Machine-learning estimates, not calculations

zinc-blende GaAs (F-43m), I on As's site next to O on As's site by ML-DFT-HSE06 => complex binding energy for I_As^{2+} + O_As^{+} -> (I_As–O_As)^{3+} (energy cost of separating the pair) -0.3 eV
m-HfO2, complex formed by beryllium on the hafnium site and titanium on the hafnium site (BeHf–TiHf) by surrogate DFT-HSE06 => complex binding energy for Be_Hf^{2-} + Ti_Hf^{0} -> (Be_Hf–Ti_Hf)^{2-} (energy cost of separating the pair) 0.32 eV